Estimates, from a fitted model

# ML-estimated characteristic Debye temperature [kelvin]; ML-estimated mean atomic volume [Å³ per atom]; ML-estimated highest zone-center phonon frequency [cm⁻¹]
V0.93Mn2.07Si 584 11.81 387
In3Fe5O12 503 11.47 702
ZnFe 372 12.98 239
Li0.03Mg1.97Si0.91Sn0.09 538 21.8 292
ScP₁₂Os₄ 528 15.04 522
Ce₃W₆Pt₉Mo₂P₃ 253 16.72 347
KGaSi₂O₆ 533 12.82 1105
Fe₀.₇₄Pd₀.₂₆ 338 13.42 270
Y₇Gd₃ 208 32.8 141
Na₀.₉Li₀.₁AlSi 376 21.2 428
SnAsS2 215 23.8 337
Sm₂Ni₁.₇₃Co₀.₂Cd 229 20.9 203
AuCeP [P6₃mc, #186] 244 21.8 263
Be₅Ga 858 9.48 716
Pb0.6Sn0.4Se0.8Te0.2 187 29.2 71.0
Si₂FeMoO₆ 518 11.16 1018
KCo₂N₂ 330 15.08 773
Nb₂Mo 337 17.08 262
Gd0.99Dy0.01 [P63/mmc] 179 33.2 114
SiOsCoF 366 11.94 494
Ni0.69Re0.31 423 12.05 263
YMgPd [P6̄2m, #189] 227 21.6 240
La₅NiPb₃ 159 30.8 156
ZrSe1.68S0.32 225 24.7 299
ScBe₁₃ [Fm3̄c, #226] 1094 9.11 844
AsAuS₄ 163 24.8 459
Sr₉Nb₄B₂₃ 557 13.75 878
Ba₂OsO₄ 345 15.36 635
Sr₂CuTe₀.₅₁W₀.₄₉O₆ 394 12.49 820
Mn3Ge2Te6 [P-31c] 156 27.7 274
MnKIO₄ [P1̄, #2] 257 16.95 760
ZnSb₂Si [I4̄2d, #122] 280 27.0 354